Values estimated by a neural network for possibly hypothetical materials:

Crystal  Space group  Case  Method  Remark  Result
BaPdMoO6  P312  neutral vacancy on the barium sublattice (V_Ba), Ba-rich  ML-r2SCAN meta-GGA  -  formation energy E_f 10.20 eV
BaAg2SiS4  I-42m  -  ML-r²SCAN+rVV10  -  enthalpy of formation -1.07 eV/atom
a-CoAlSi (atomic ratio Co:Al:Si = 54:30:16)  -  -  ML-r2SCAN meta-GGA  a learned potential made the glass  mass per unit volume 6.28 g/cc
ScNi2Cu2Be  Cmmm  -  ML-r2SCAN meta-GGA  -  intrinsic resistivity at 300 K 10.0 μΩ-cm
PbHf0.75Ti0.25O3/SrTi0.75Ge0.25O3 interface, strained to SrHfO3 (001)  -  -  an ML model of a dielectric-dependent hybrid + spin-orbit coupling  this method failed a lab check  conduction band offset Ec(SrTi0.75Ge0.25O3) − Ec(PbHf0.75Ti0.25O3) -0.51 eV
carbon (C)  P63/mmc  isolated Sn solute atom  ML-r²SCAN+rVV10  -  solution energy E_sol (elemental solute reference) 7.28 eV
non-crystalline Si19.8Al16.9O60.2N3.2  -  -  an ML model of a learned potential  -  density (d) 2.51 g/cc
RuGa2  Fddd  Ga–Ru exchange defect, charge: 0  ML-r2SCAN meta-GGA  -  swap energy ΔE_swap for two nearby atoms 3.75 eV